Approximate values from a learned model (not simulated directly).

When Cs5Bi2As3Pt3Rh2(010) surface (space group #6) is calculated with ML-GGA-PBEsol, the vacuum work function is 1.72 eV. We ran an ML model of a dielectric-dependent hybrid with spin–orbit coupling on the Ba0.5Ca0.5Zr0.5Hf0.5O3/NaSbO3 interface, pseudomorphic on LSAT(001) (remark: this method failed a lab check) and found that its barrier height for electrons going from the first layer to the second layer is -2.79 eV. We ran ML-r2SCAN with HSE06's shift on a-B–Al–Ge–Si–O (22.9 at.% B, 10.1 at.% Al, 3.1 at.% Ge, 2.7 at.% Si and 61.2 at.% O) (remark: a learned potential made the glass; this method failed a lab check) and found that its estimated Tauc gap is 6.23 eV. When Ir2W3O12 (space group #167) is calculated with ML-r²SCAN, the estimated band gap is 1.96 eV. When the Ti (0001)/BaO (110) interface is calculated with ML-r2SCAN+rVV10 with HSE06 band edges, the n-type SBH is -0.16 eV. We ran ML-HSE on Sr3LaWN5 (space group #2) and found that its high-frequency dielectric constant is 5.26. When KAgBi2S4(0001) surface (space group #166) is calculated with ML-r2SCAN+rVV10, the E_vac − E_VBM is 2.57 eV. We ran an ML model of a dielectric-dependent hybrid with spin–orbit coupling on the AgTaO3/PbGeO3 interface, pseudomorphic on GdScO3(001) (remark: this method failed a lab check) and found that its barrier height for holes going from the first layer to the second layer is -0.28 eV. When Pt3Si2(110) surface (space group #63) is calculated with an ML model of the study of adsorption in HSE06+D4 (starting from r2SCAN's structures), the energy of adsorption of H2O from the D4-corrected HSE06 hybrid functional is -0.75 eV. When orthorhombic MoO3 (100)/orthorhombic Cu3Ge (001) is calculated with ML-r2SCAN+rVV10 (remark: this method failed a lab check), the work per unit area to separate the interface into two free surfaces is 0.77 J/m2. We ran ML-r²SCAN on Nb2NaCo3 (space group #194) and found that its plasma frequency ωp is 2.21 eV. We ran ML-HSE06 with spin–orbit coupling on the AlGaSb (Al content 31.25%)/ZnMgSe (Zn content 81.25%) interface, pseudomorphic on GaAs(001) (remark: this method failed a lab check) and found that its barrier height for holes going from the first layer to the second layer is 2.08 eV. When a-GeAs (atomic ratio Ge:As = 58:42) is calculated with ML-r2SCAN with HSE06's shift (remark: a learned potential made the glass; this method failed a lab check), the estimated Tauc gap is 0.53 eV. When KPbBrF2 (space group #63) is calculated with ML-r²SCAN, the estimated band gap is 4.36 eV. We ran ML-r2SCANh on Na2Sn2Te3 (space group R-3m) and found that its high-frequency dielectric constant is 12.7. We ran ML-HSE on Sr2Sc2(C2O5)(CO3)2 (space group #2) and found that its high-frequency dielectric constant is 2.91.